Within ML-HSE, Ho on the Te site (Ho_Te) in cubic MgHg₃Te₄ in #215 (remark: further charges may be stable; 4f levels left out) is found to have a transition level above valence band (+1/0) of 0.66 eV.
Sr on the Er site (Sr_Er) in tetragonal ErPO₄ in #141 was studied in ML-r2SCAN with HSE06 band edges (remark: further charges may be stable; 4f levels left out), where its transition level above valence band (+1/0) equals 0.42 eV.
A F vacancy (V_F) in monoclinic CaZr₂F₁₀ in #15 was studied in ML-HSE (remark: further charges may be stable), where its transition level above valence band (+1/0) equals 7.12 eV.
Ta on the Nd site (Ta_Nd) in beta-RbNdMo₂O₈ was studied in ML-r2SCAN with HSE06 band edges (remark: further charges may be stable; 4f levels left out), where its transition level above valence band (+1/0) equals 4.34 eV.
Within ML-HSE, Ce on the Zr site (Ce_Zr) in triclinic Mg₄ZrN₄ in #2 (remark: further charges may be stable) is found to have a transition level above valence band (+1/0) of 0.51 eV.
Within ML-r2SCAN with HSE06 band edges, Sn on In's site in Ag2InAlO4 in P-3m1 (remark: further charges may be stable) is found to have a transition level above valence band (+1/0) of 1.98 eV.
Within ML-r2SCAN with HSE06 band edges, Zn on the Li site (Zn_Li) in triclinic Li₂Mo₂O₇ in #2 (remark: further charges may be stable) is found to have a transition level above valence band (+1/0) of 3.53 eV.
Within ML-r2SCAN+rVV10 with HSE06 band edges, S on Mg's site in MgCdS2 in Pna21 (remark: further charges may be stable) is found to have a transition level above valence band (+1/0) of 1.03 eV.